{"formula": "CuAl2(211)/Si3Ge(112) [diamond structure (110)]", "xc": "ML-r²SCAN+rVV10", "interface dipole (ID) [eV]": -0.4}
{"formula": "tetragonal Al5 Mn2 Ni9 Sn2 Ti4", "sg": "P4/mmm, #123", "xc": "ML-r²SCAN", "C66 [GPa]": 44}
{"formula": "Sm2MnGeO6", "sg": "P21/c", "xc": "ML-r²SCAN+U", "remark": "4f levels left out", "predicted min. direct gap [eV]": 3.0}
{"formula": "orthorhombic Cu1 Pd2 Sr1", "sg": "Pnma, #62", "xc": "ML-r²SCAN", "ε″ (interband, 1 eV)": 22}